Machine-learning estimates, not calculations

| compound | theory | remark | W_sep [J/m²] |
|---|---|---|---|
| Zr3Al3C5 (0001)/ZrTe (10-11) interface | ML-predicted r2SCAN+rVV10 | - | 2.07 |
| AlB2-type YSi2 (10-11)/BaS3 (101) interface | ML-predicted r2SCAN+rVV10 | this method failed a lab check: work of separation | 0.96 |
| bcc W (100)/Rh2P (110) interface | ML-predicted r2SCAN+rVV10 | - | 4.62 |
| Sr (10-11)/RbHoO2 (10-14) interface | ML-predicted r2SCAN+rVV10 | this method failed a lab check: work of separation | 0.79 |
| Pt (110)/RuAl2 (111) interface | ML-predicted r2SCAN+rVV10 | this method failed a lab check: work of separation | 5.11 |
| FePt (101)/SrPd2 (111) interface | ML-predicted r2SCAN+rVV10 | - | 2.36 |
| LiYF4 (112) covered by Ca (001) | ML-predicted r2SCAN+rVV10 | this method failed a lab check: a work of adhesion's change between two substrates | 0.64 |
| RuAl (100)/V8N (100) interface | ML-predicted r2SCAN+rVV10 | - | 7.03 |
| K2SiF6 (110)/CaTiO3 (001) interface | ML-predicted r2SCAN+rVV10 | - | 0.51 |
| Fm-3m Th(100) on Cmcm ZrSi2(001) | ML-predicted r2SCAN+rVV10 | - | 2.57 |
| Fm-3m Cs2TeCl6(110) on Fm-3m GeTe(111) | ML-predicted r2SCAN+rVV10 | - | 0.25 |
| Im-3m Cs(111) on Pm-3m Ni3Si(111) | ML-predicted r2SCAN+rVV10 | - | 1 |
| Cu3VSe4 (100)/Ca3WO6 (001) interface | ML-predicted r2SCAN+rVV10 | - | 1.04 |
| R32 Ni3S2(10-11) on Fm-3m Na2O(110) | ML-predicted r2SCAN+rVV10 | this method failed a lab check: work of separation | 0.94 |
| NiGe (101)/ZnSe (110) interface | ML-predicted r2SCAN+rVV10 | this method failed a lab check: work of separation | 1.04 |
| TiB (101) covered by TiAl (101) | ML-predicted r2SCAN+rVV10 | this method has passed no lab check, and failed one on pairs that react | 3.71 |
| TaNi3 (100)/CuGaSe2 (101) interface | ML-predicted r2SCAN+rVV10 | this method failed a lab check: work of separation | 2.07 |
| IrSi (011) covered by CuAu (101) | ML-predicted r2SCAN+rVV10 | this method has passed no lab check, and failed one on pairs that react | 2.57 |
| I4/mcm Ta2B(211) on Fm-3m Pt(111) | ML-predicted r2SCAN+rVV10 | - | 5.75 |
| K (100)/Si (110) interface | ML-predicted r2SCAN+rVV10 | this method failed a lab check: work of separation | 1.24 |
| corundum-type In2O3 (11−20) covered by Ag (111) | ML-predicted r2SCAN+rVV10 | this method failed a lab check: a work of adhesion's change between two substrates | 1.08 |
| Im-3m V(100) on P21/c NdS2(100) | ML-predicted r2SCAN+rVV10 | this method failed a lab check: work of separation | 2.5 |
| Rh (111)/LaNi2 (110) interface | ML-predicted r2SCAN+rVV10 | - | 4.1 |
| TbMg (100)/Ag2SO4 (011) interface | ML-predicted r2SCAN+rVV10 | this method failed a lab check: work of separation | 3.35 |